Approximate values: calculated results with some random noise added.

The value we adopt for the approximate HSE06 (0/-3) CTL above the VBM of F on O's site next to a vacancy of Si in HfSiO4 (I41/amd) (remark: the host may rearrange around F_O–v_Si(0); F_O–v_Si can rearrange into a lower defect) is 2.63 eV.
For an O-site vacancy complexed with substitutional N on the O site (V(O)–N(O)) in baddeleyite-type HfO2, we find the approximate PBE0 (0/-1) CTL above the VBM to be about 4.6 eV.
In this work, the (+2/+1) CTL above the VBM for an oxygen–lanthanum divacancy (V(O)–V(La)) in rhombohedral perovskite LaAlO3 at the approximate PBE0 level is about 0.76 eV.
Our approximate HSE06 estimate of the (+2/+1) CTL above the VBM for substitutional Ti on the Al site complexed with substitutional Ge on the Al site (Ti(Al)–Ge(Al)) in wurtzite AlN is about 2.32 eV.
The (+1/-1) CTL above the VBM that approximate r²SCAN assigns to substitutional N on the O site complexed with substitutional N on the O site (N(O)–N(O)) in monoclinic InGaZnO4 (P2/m, no. 10, an ordered alloy) is about 0.99 eV.
